ML estimates for possibly hypothetical materials (not first-principles results):

With ML-r²SCAN+rVV10, we obtain for non-crystalline Al0.74B0.16Y0.1OxNy (N/(N+O) = 0.44) (remark: a learned potential made the glass) an elastic modulus of 163 GPa. Calculations on cubic indium arsenide (110) with a hafnium oxide (011) (Pbca) overlayer with ML-r²SCAN+rVV10 (remark: this method failed a lab check) yield an interface separation energy of 0.72 J/m². With ML-DFT-r2SCAN, we obtain for a (0001) slab of LuCd2 (space group P6/mmm) a work function φ of 3.23 eV. Calculations on Ti2Rh3Zn (space group P4/mmm) with ML-DFT-r2SCAN yield a B0 of 201 GPa. With ML-DFT-r2SCAN, we obtain for amorphous Hf47Si41Ni12 oxide (remark: a learned potential made the glass) a static dielectric constant of 10.3. With ML-r²SCAN+rVV10, we obtain for non-crystalline Al0.76Ca0.24OxNy (N/(N+O) = 0.2) (remark: a learned potential made the glass) a formation energy per atom (E_form) of -2.85 eV per atom. With ML-DFT-r2SCAN, we obtain for crystalline Ru3YN4 deposited on hafnium silicate (remark: a learned potential made the glass) an unrelaxed work of separation of 1.47 J/m². Calculations on vacancy-mediated Ag self-diffusion in Ag2FeSnTe4 (space group I-42m) (ion charge: 1, path: the easiest) with ML-HSE06 on a learned potential's paths yield a migration energy ΔEm of 0.58 eV. With ML-DFT-r2SCAN, we obtain for a (100) slab of CrSc4 (space group Im-3m) a surface energy γ of 1.14 J/m². With ML-r²SCAN+rVV10, we obtain for Cu2SiO3 (space group P1) (at 300 K) an isotopically pure lattice thermal conductivity of 2.66 W/(m·K). Calculations on cubic germanium telluride (110) with a titanium disilicide (001) (Fddd) overlayer with ML-r²SCAN+rVV10 (remark: this method failed a lab check) yield an interface separation energy of 1.47 J/m². With ML-r²SCAN with HSE06 band edges, we obtain for Mg2Au on Si(111) (remark: this method failed a lab check) a φBn of 0.60 eV. Calculations on a film of cubic Cu3Au(100) on antiferroelectric lead zirconate (001) with ML-r²SCAN+rVV10 with HSE06 band edges (remark: this method failed a lab check) yield a φBn of 0.74 eV. Calculations on VMnCoAl (space group F-43m) with ML-DFT-r2SCAN yield an unscreened plasma frequency of 1.20 eV. Calculations on a (0001) slab of Y2Co17H3 (space group R-3m) with ML-DFT-r2SCAN yield a work function φ of 3.91 eV. Calculations on a (110) slab of CsMg5H11 (space group P-42_1m) (from the bulk band edges) with ML-DFT-r2SCAN yield an IP of 5.31 eV. Calculations on Zr3Sr on amorphous ZrO2 with ML-DFT-r2SCAN (remark: a learned potential made the glass; this method failed a lab check) yield an EWF of 3.55 eV. With ML-r²SCAN+rVV10, we obtain for calcium(111) on Hf-terminated strontium hafnate (101) (remark: this method failed a lab check) a work of interfacial separation per unit area of 1.36 J/m². With ML-DFT-r2SCAN, we obtain for CrMn2As4 (space group P4/m) an E_f of -0.29 eV per atom. With ML-DFT-r2SCAN, we obtain for Co4PtIn5 (space group Imm2) an estimated band gap of 0.00 eV. Calculations on the O vacancy in indium borate (space group R-3c) with ML-DD-RSH-CAM (remark: further charges may be stable) yield an ε(+1/0) − Ev of 4.21 eV. Calculations on the neutral Se vacancy in CsAsSe2 (space group Cc) (Se-rich) with ML-DFT-r2SCAN yield a ΔEf of 1.10 eV. Calculations on As-site Ge in ordered Ga0.875Al0.125As (space group F-43m) with an ML model of the study of a defect (r²SCAN, against HSE06's band edges) (remark: further charges may be stable) yield a ΔHf of the defect at EF = E_VBM + Eg/2 in its most favorable growth limit of 0.18 eV. Calculations on SnO2N4H2 (space group Pnnm) with ML-r²SCAN+rVV10 yield a me* of 0.80 m_0.